Estimated by a model fitted to DFT

Calculations on InN(11-20) (P63mc)/MgGeAs2(100) (I-42d) with ML-r²SCAN+rVV10 yield a work of separation of 1.65 J/m².
Calculations on Tl2PtCl6(111) (Fm-3m)/BaH2(001) (Pnma) with ML-r²SCAN+rVV10 yield a work of separation of 0.57 J/m².
With ML-r²SCAN+rVV10, we obtain for Fd-3m LaNi2(111) on Im-3m Fe(110) a work of separation of 2.91 J/m².
Calculations on CoGa3(001) (P42/mnm)/YSi2(001) (I41/amd) with ML-r²SCAN+rVV10 yield a work of separation of 3.01 J/m².
With ML-r²SCAN+rVV10, we obtain for P63/mmc GaSe(0001) on I-42d ZnCN2(110) a work of separation of 0.26 J/m².
With ML-r²SCAN+rVV10, we obtain for AgAlO2(10-10) (P63/mmc)/CoO(100) (Fm-3m) a work of separation of 1.1 J/m².
With ML-r²SCAN+rVV10, we obtain for the interface between Be(0001) and Ga-terminated Ti2GaC(0001) (211 MAX type) (remark: this method has passed no lab check, and failed one on pairs that react) a work of separation of 2.47 J/m².
With ML-r²SCAN+rVV10, we obtain for I4/mmm Ba2ZrO4(001) on Pnma Cs2S(001) a work of separation of 0.35 J/m².
Calculations on the interface between Pt(001) and SiC(10−10) (4H structure) with ML-r²SCAN+rVV10 (remark: this method failed its lab check) yield a work of separation of 3.99 J/m².
Calculations on NbGe2(0001) (P6222)/XeF3(10-1) (P21/c) with ML-r²SCAN+rVV10 (remark: this method failed a lab check: work of separation) yield a work of separation of 3.56 J/m².
With ML-r²SCAN+rVV10, we obtain for P6/mmm YCo5(0001) on P-3m1 Ag2F(10-10) a work of separation of 2.56 J/m².
Calculations on Hf3Al3C5(0001) (P63/mmc)/TbAs(100) (Fm-3m) with ML-r²SCAN+rVV10 yield a work of separation of 1.79 J/m².
Calculations on Sr2Nb5O9(001) (P4/mmm)/Ti2C(110) (Fd-3m) with ML-r²SCAN+rVV10 yield a work of separation of 2.4 J/m².
With ML-r²SCAN+rVV10, we obtain for Pm-3m SrHg(111) on I4/mmm TiAl3(101) a work of separation of 1.95 J/m².
With ML-r²SCAN+rVV10, we obtain for Pm-3m ScAl3(110) on Imma MgB7(010) (remark: this method failed a lab check: work of separation) a work of separation of 2.8 J/m².
With ML-r²SCAN+rVV10, we obtain for F-43m CdTe(100) on Amm2 BaTiO3(100) a work of separation of 0.59 J/m².
With ML-r²SCAN+rVV10, we obtain for Ir(111) (Fm-3m)/Te2SO7(110) (Pmn21) (remark: this method failed a lab check: work of separation) a work of separation of 1.15 J/m².
Calculations on K(100) (Im-3m)/Dy(10-10) (P63/mmc) with ML-r²SCAN+rVV10 yield a work of separation of 0.59 J/m².
Calculations on ZrB2(0001) (P6/mmm)/AlSb(111)A (F-43m) with ML-r²SCAN+rVV10 (remark: this method failed a lab check: work of separation) yield a work of separation of 2.88 J/m².
Calculations on BaS3(001) (P-421m)/NaHF2(01-12) (R-3m) with ML-r²SCAN+rVV10 yield a work of separation of 0.27 J/m².
Calculations on Zr3O(10-11) (R-3c)/ZnO(11-20) (P63mc) with ML-r²SCAN+rVV10 (remark: this method failed a lab check: work of separation) yield a work of separation of 3.65 J/m².
With ML-r²SCAN+rVV10, we obtain for Sb(0001) (R-3m)/La2GeI2(0001) (R-3m) (remark: this method failed a lab check: work of separation) a work of separation of 0.24 J/m².
Calculations on CaWO4(001) (I41/a)/SrMg2As2(0001) (P-3m1) with ML-r²SCAN+rVV10 yield a work of separation of 0.75 J/m².
With ML-r²SCAN+rVV10, we obtain for Ho(0001) (P63/mmc)/BaAg2(011) (Imma) a work of separation of 1.62 J/m².
With ML-r²SCAN+rVV10, we obtain for the interface between Be(0001) and AlN(11−20) (wurtzite type) (remark: this method failed its lab check) a work of separation of 1.76 J/m².
Calculations on PtCoO2(0001) (R-3m)/Zr3O(10-11) (R-3c) with ML-r²SCAN+rVV10 yield a work of separation of 6.2 J/m².
With ML-r²SCAN+rVV10, we obtain for ZrRu(110) (Pm-3m)/LaS(100) (Fm-3m) a work of separation of 1.78 J/m².
With ML-r²SCAN+rVV10, we obtain for the interface between Li(110) and VN(110) (rock salt type) (remark: this method has passed no lab check, and failed one on pairs that react) a work of separation of 2.48 J/m².
With ML-r²SCAN+rVV10, we obtain for HfN(100) (Fm-3m)/Pd(100) (Fm-3m) a work of separation of 4.11 J/m².
Calculations on Ni2Ge(100) (Pnma)/LuIr2(100) (Fd-3m) with ML-r²SCAN+rVV10 yield a work of separation of 3.78 J/m².
With ML-r²SCAN+rVV10, we obtain for Fm-3m ScN(100) on F-43m ScPtSb(100) a work of separation of 1.12 J/m².
With ML-r²SCAN+rVV10, we obtain for K(110) (Im-3m)/BN(110) (F-43m) (remark: this method failed a lab check: work of separation) a work of separation of 0.92 J/m².